Machine-learning estimates, not calculations

monoclinic HfO2 (P2_1/c), N_{O}–P_{Hf} center by ML-predicted hybrid DFT (HSE06) → binding energy for Fermi level at the host's own trapped hole's level (energy cost of separating the pair) 0.74 eV
3C-SiC (F-43m), P_{Si}–Y_{C} center by ML-hybrid DFT (HSE06) → binding energy for E_F at the VBM (energy cost of separating the pair) -0.31 eV